Machine-learning estimates, not calculations

1. fluorite CeO2, Fe-on-Ce substitution and B substituting for Ce side by side: ML-predicted HSE06 (remark: shallow levels aren't counted) +1/0 charge-state transition energy above the VBM 1.04 eV
2. o-HfO2 (space group Pca21), vacancy on the Hf sublattice as a nearest neighbour of Cu at an interstitial site: ML-HSE06 (remark: shallow levels aren't counted) -2/-3 level, VBM-referenced 3.4 eV
3. silicon, interstitial lithium paired with a sodium atom at an interstitial site: ML-HSE06 equilibrium binding energy at the valence band's top -0.33 eV
4. AlAs, Sn_i with charge 0, zinc-blende: estimated r2SCAN activation energy for migration 1.15 eV
5. germanium, B at a Ge site paired with substitutional O on the Ge sublattice: surrogate HSE06 (remark: shallow levels aren't counted) transition level above valence band (0/-1) 0.59 eV
6. zinc-blende GaAs (space group F-43m), complex of fluorine on the arsenic site and an O_As substitution: ML-estimated HSE06 (remark: shallow levels aren't counted) transition level above valence band (+1/-1) 1.05 eV
7. zinc-blende GaP, substitutional Mo on the Ga sublattice paired with substitutional Zn on the Ga sublattice: surrogate HSE06 (remark: shallow levels aren't counted) ε(+1/0) referenced to the valence band edge 0.65 eV
8. wurtzite AlN, single Sn atom replacing Al next to Zn occupying one Al site: ML-predicted HSE06 binding energy (positive if they attract) (Fermi level at the valence band's top) -0.03 eV
9. Y3Al5O12 (space group Ia-3d), S_int with charge +2, garnet: ML-HSE06 migration barrier 1.01 eV
10. C (space group Fd-3m), nearest-neighbor pair of a fluorine atom occupying a carbon site and an arsenic atom occupying a carbon site: ML-estimated HSE06 binding energy with the Fermi level at the valence band's top -0.72 eV
11. A-La2O3, one C atom in place of a host La atom adjacent to a single Sr atom replacing La: surrogate HSE06 binding energy in the neutral charge state 4.68 eV
12. α-Al2O3, nearest-neighbour configuration of a single F interstitial and Mn on the Al sublattice: surrogate HSE06 binding energy evaluated at the conduction band's bottom -0.31 eV